Surrogate-model predictions for known or invented materials:

Calculations on LaYO3 (100) (Pnma) with a CoB (210) (Pnma) overlayer with ML-r2SCAN+rVV10 with HSE06 band edges (remark: this method failed a lab check) yield an n-type SBH of 3.01 eV.

With ML-r2SCAN+rVV10 with HSE06 band edges, we obtain for Si3N4 (10-10) (P63/m) with a La (0001) (P63/mmc) overlayer (remark: this method failed a lab check) an n-type SBH of 3.11 eV.

Calculations on Im-3m Ta(110) on R-3 MgPdF6(01-12) with ML-r2SCAN+rVV10 with HSE06 band edges (remark: this method failed a lab check) yield an n-type SBH of 0.93 eV.

With ML-r2SCAN+rVV10 with HSE06 band edges, we obtain for SnO2 (101) (P42/mnm) with a Cu3Al (100) (Pmmn) overlayer, fit 2 (remark: this method failed a lab check) an n-type SBH of -0.14 eV.